Surrogate-model predictions

1. carbon (Fd3̄m), Naᵢ-Crᵢ complex: ML-predicted HSE06 (remark: shallow levels aren't counted) donor level (+/0) above Ev 3.48 eV
2. alpha-quartz germanium dioxide (P3₁21), Clᵢ-N_O complex: ML-predicted HSE06 (remark: shallow levels aren't counted) double donor level (2+/+) above Ev 0.65 eV